- Pb3TiO6 (Cmc21), at 300 K: ML-r2SCAN meta-GGA κ_lat without phonon-isotope scattering 1.26 W/m-K
- K2In10Ge3Te19 (C2), temperature: 300: ML-r2SCAN+rVV10 average LTC at 300 K excluding isotope scattering, from r2SCAN Boltzmann transport calculations 0.309 W/m-K
- monoclinic VLiO2 (C2/m), at 300 K: ML-r2SCAN+U κ_lat without phonon-isotope scattering 11.0 W/m-K
- monoclinic InTlP2S7 (C2), at 300 K: ML-r2SCAN+rVV10 κ_lat without phonon-isotope scattering 0.51 W/m-K
- orthorhombic Sc4Ca3SrO10 (Pmna), at 300 K: ML-r2SCAN meta-GGA κ_lat without phonon-isotope scattering 3.6 W/m-K
- monoclinic ScBi2Na3S6 (C2/m), at 300 K: ML-r2SCAN meta-GGA κ_lat without phonon-isotope scattering 1.63 W/m-K
- Ba3Mg3(TeO6)(PO4)2 (P321), at 300 K: ML-r2SCAN meta-GGA κ_lat without phonon-isotope scattering 1.84 W/m-K
- Ca2SiO5 (Imm2): ML-r2SCAN meta-GGA average LTC at 300 K excluding isotope scattering, from r2SCAN Boltzmann transport calculations 3.2 W/m-K
- tetragonal Mg2Si9S20 (I-42m), temperature: 300: ML-r2SCAN meta-GGA average LTC at 300 K excluding isotope scattering, from r2SCAN Boltzmann transport calculations 1.67 W/m-K
- orthorhombic Au2CaGeSe4 (I222), at 300 K: ML-r2SCAN+rVV10 κ_lat without phonon-isotope scattering 0.80 W/m-K
- CuGaF6 (P-1), at 300 K: ML-r2SCAN meta-GGA κ_lat without phonon-isotope scattering 10.1 W/m-K
- monoclinic Y2Ba2S5 (P2/m): ML-r2SCAN meta-GGA average LTC at 300 K excluding isotope scattering, from r2SCAN Boltzmann transport calculations 2.92 W/m-K
- SrCa4(PO4)3F (P2/m): ML-r2SCAN meta-GGA average LTC at 300 K excluding isotope scattering, from r2SCAN Boltzmann transport calculations 1.55 W/m-K
- trigonal HfAgNaF6 (P-31c), at 300 K: ML-r2SCAN meta-GGA κ_lat without phonon-isotope scattering 0.90 W/m-K
- hexagonal Sr8SiGe3Se16 (P63/mmc): ML-r2SCAN+rVV10 average LTC at 300 K excluding isotope scattering, from r2SCAN Boltzmann transport calculations 0.59 W/m-K
- rhombohedral Mg2MnC2O6 (R-3m), at 300 K: ML-r2SCAN+U κ_lat without phonon-isotope scattering 8.2 W/m-K
- BaHgTe2 (Pa-3), at 300 K: ML-r2SCAN+rVV10 κ_lat without phonon-isotope scattering 0.35 W/m-K
- monoclinic BaSb2Se4O11 (P21/c), at 300 K: ML-r2SCAN+U κ_lat without phonon-isotope scattering 0.85 W/m-K
- rhombohedral ZnLaPO (R-3m), at 300 K: ML-r2SCAN meta-GGA κ_lat without phonon-isotope scattering 8.9 W/m-K
- tetragonal Ag2CaSiTe4 (I-42m), at 300 K: ML-r2SCAN+rVV10 κ_lat without phonon-isotope scattering 0.41 W/m-K
- type III GdKP4O12: ML-r2SCAN meta-GGA average LTC at 300 K excluding isotope scattering, from r2SCAN Boltzmann transport calculations 1.13 W/m-K
- sodalite-type Ga3Na4Ge3O12Cl, at 300 K: ML-r2SCAN meta-GGA κ_lat without phonon-isotope scattering 4.1 W/m-K
- tetragonal ZnMgTe2 (P-4m2): ML-r2SCAN meta-GGA average LTC at 300 K excluding isotope scattering, from r2SCAN Boltzmann transport calculations 12.6 W/m-K
- hexagonal MoWSe2S2 (P-6m2): ML-r2SCAN meta-GGA average LTC at 300 K excluding isotope scattering, from r2SCAN Boltzmann transport calculations 67 W/m-K
- triclinic PNiO3 (P-1), at 300 K: ML-r2SCAN+U κ_lat without phonon-isotope scattering 7.3 W/m-K
- hexagonal Sn2AgGaSO4 (P63), at 300 K: ML-r2SCAN+rVV10 κ_lat without phonon-isotope scattering 1.52 W/m-K
- Sn3Ge4Te6S5 (P1), at 300 K: ML-r2SCAN+rVV10 κ_lat without phonon-isotope scattering 0.86 W/m-K
- orthorhombic Zn2CdTe3 (Imm2), at 300 K: ML-r2SCAN+rVV10 κ_lat without phonon-isotope scattering 7.1 W/m-K
- monoclinic HfKPS5 (C2/m): ML-r2SCAN meta-GGA average LTC at 300 K excluding isotope scattering, from r2SCAN Boltzmann transport calculations 0.64 W/m-K
- orthorhombic HgMg2S3 (Fdd2): ML-r2SCAN+rVV10 average LTC at 300 K excluding isotope scattering, from r2SCAN Boltzmann transport calculations 1.65 W/m-K
- PdAu2TiO4 (P2/m), at 300 K: ML-r2SCAN+U κ_lat without phonon-isotope scattering 11.9 W/m-K
- tetragonal MgFrP (P4/nmm), at 300 K: ML-r2SCAN meta-GGA κ_lat without phonon-isotope scattering 2.95 W/m-K